Estimates, from a fitted model

Each compound, then its ML-estimated band gap [eV]
ZnInCl5 = 4.82
NaYCdSe3 = 2.48
Lu0.3Nd0.7VO4 = 3.54
Cu1.92O0.9N0.1728H0.0072 = 2.35
V0.87Ru0.6Co0.4Sb = 0.14
Nb3Cl6.8F1.2 = 1.20
KMgO = 1.67
Tl2SnAs2S5.4Te0.6 = 1.53
ordered MgTe0.5Se0.5 = 3.47
In0.29Ga0.71NO0.052 = 2.38
TlHg0.04Cd0.96Cl3 = 3.94
CsCa2Nb3Se10 = 1.07
CdGeN2 = 2.24
CdH3BrO5 = 4.81
CrSI (No. 59) = 1.25
Ba2CaCrO6 = 1.62
Cd5(Nd7O13)2 = 3.94
Tm2NiTiO6 = 2.52
Cr2Co0.8Ni0.2O4 = 2.72
Sn0.2Te0.28Pb0.8Se0.72 = 0.07
Ni2Co0.95Cu0.05WO6 (P21/c) = 2.39
TbAuO3 = 2.31
Cu2Sc1.94Fe0.06Ge4O13 = 3.29
Lu0.68Pr0.32VO4 = 3.48